{"compound": "amorphous Sb85Mg15 oxide", "method": "ML-r2SCAN", "remark": "a learned potential made the glass", "formation energy E_f [eV atom⁻¹]": -1.94}
{"compound": "TiZr2W3PdOs2Sn", "space_group": "P4/nmm", "method": "ML-r2SCAN", "estimated E_gap [eV]": 0.00}
{"compound": "a-SnGaGeOx (Sn:Ga:Ge = 71:15:14)", "method": "ML-r²SCAN+rVV10", "remark": "a learned potential made the glass", "mass density ρm [g/cm3]": 6.15}
{"compound": "CaLa2ZrO6", "space_group": "P2_1/c", "method": "ML-HSE06", "ε_inf": 4.05}
{"compound": "C8H18Cl4Si2", "space_group": "P-1", "method": "ML-r²SCAN+rVV10", "effective mass of electrons [m₀]": 1.63}
{"compound": "Hf8As2N3O3", "space_group": "P-3", "method": "ML-r2SCAN", "electron-phonon resistivity at 300 K [μΩ-cm]": 75}
{"compound": "Sc3AgRh2Ge3", "space_group": "Amm2", "method": "ML-r2SCAN", "estimated E_gap [eV]": 0.00}
{"compound": "MgBe2N2", "space_group": "P-3m1", "system": "Mg_Be–Be_Mg double antisite, charge: 0", "method": "ML-r2SCAN", "ΔE for site exchange of a nearby atom pair [eV]": 3.09}
{"compound": "SrMnAs2O7", "space_group": "P2_1/c", "method": "ML-r²SCAN+U", "effective mass of electrons [m₀]": 0.46}
{"compound": "In0.375Al0.625As0.1875P0.8125/In0.6875Al0.3125As0.875Sb0.125 heterostructure, (110) orientation, at the in-plane lattice constant of In0.5625Ga0.4375As", "method": "ML-HSE06 + SOC", "remark": "this method failed a lab check", "band offset CBM(second layer) − CBM(first layer) [eV]": -0.30}
{"compound": "Ta on an AlGaN2(0001) substrate", "method": "ML-r²SCAN with HSE06 band edges", "remark": "this method failed a lab check", "electron injection barrier [eV]": 1.23}
{"compound": "MgCrP4O12", "space_group": "C2/c", "system": "300 K", "method": "ML-r²SCAN+U", "kL (no isotope scattering) [W/m-K]": 1.91}